Predictions of a model fitted to DFT for materials that may not exist:

We ran ML-HSE06 + spin-orbit coupling on the junction between GaSb and GaAs₀.₅₆₂₅Sb₀.₄₃₇₅, pseudomorphic on InP(001) (remark: this method failed a lab check) and found that its CBO (GaAs₀.₅₆₂₅Sb₀.₄₃₇₅ relative to GaSb) is -0.45 eV. We ran ML-r²SCAN with HSE06 band edges on the F(O) defect in Bi₃FeO₆ (R3̄) (under the most favorable growth conditions for the defect) (remark: further charges may be stable) and found that its formation energy for EF in the middle of the band gap is -0.02 eV. We ran ML-OFR2 on LaYRu (I4mm) and found that its heat of formation is -0.23 eV/atom. We ran ML-HSE06 on Ba₂OTe (R3̄m) and found that its predicted energy band gap is 2.29 eV. We ran an ML model of a dielectric-dependent hybrid + spin-orbit coupling on the junction between β-Al₀.₅Ga₁.₅O₃ and β-In₀.₅Ga₁.₅O₃, pseudomorphic on β-Al₀.₂₅In₀.₂₅Ga₁.₅O₃(010) (remark: this method failed a lab check) and found that its VBO (β-Al₀.₅Ga₁.₅O₃ relative to β-In₀.₅Ga₁.₅O₃) is 0.05 eV. We ran ML-r²SCAN+rVV10 on the (0001) face of Sr₂Au₂SeS₄ (P3̄m1) and found that its E_vac − E_VBM is 6.08 eV. When RhOF (P4/nmm) is calculated with ML-r²SCAN+rVV10, the κL (avg., isotopically pure, 300 K, r2SCAN-BTE) is 51 W/(m K). When I41/a BaWO4(001) on F-43m InP(111)A, fit 2 is calculated with ML-r²SCAN+rVV10 with HSE06 band edges, the VBO (BaWO₄ relative to InP) is -3.91 eV. We ran ML-r²SCAN+rVV10 with HSE06 band edges on P63/mmc TlInS2(0001) on I4/mmm CaO2(001) and found that its VBO (TlInS₂ relative to CaO₂) is 2.39 eV. When Ca₃SbAlO₃ (P1̄) is calculated with ML-r2SCAN, the static relative permittivity is 15.2. We ran ML-r²SCAN+rVV10 on La (001)/CuAl2-type Ni₂B (112) (remark: this method failed a lab check) and found that its ideal work of separation (W_sep) is 3.34 J m-2. We ran ML-r2SCAN on HgTiI₃ (P6̄c2) and found that its compression modulus is 9.4 GPa. When the Ccce AuSn₄ (010)/C2/c Lu₂SiO₅ (201̄) interface is calculated with ML-r²SCAN+rVV10 with HSE06 band edges (remark: this method failed a lab check), the Schottky barrier height for electrons is 2.47 eV. We ran ML-r²SCANh on barium metatantalate (BaTa₂O₆) (Cmcm) and found that its predicted energy band gap is 4.20 eV. When a-Al₂O₃ with a crystalline MoWC₂ overlayer is calculated with ML-r2SCAN (remark: a learned potential made the glass; this method failed a lab check), the WF_eff is 4.19 eV. We ran ML-r²SCAN+rVV10 on MgZn₁₀Sn₇Ir₇ (Cm) and found that its modulus of rigidity (G) is 41.6 GPa.